These calculated values have been blurred a little, so none is exact

- monoclinic HfO2 (space group No. 14), C_O-Mg_Hf: approximate HSE pairing energy (C_O²⁺ + Mg_Hf²⁻ -> (C_O-Mg_Hf)⁰, energy cost of separating the pair) 1.88 eV
- beta-Ga2O3 (space group C2/m), Ge on Ga's site next to N on O's site: approximate HSE pairing energy (EF at midgap, energy cost of separating the pair) 0.95 eV
- 4H-SiC (space group No. 186), As_Si-Sc_Si: approximate HSE pairing energy (EF at the CBM, energy cost of separating the pair) 0.09 eV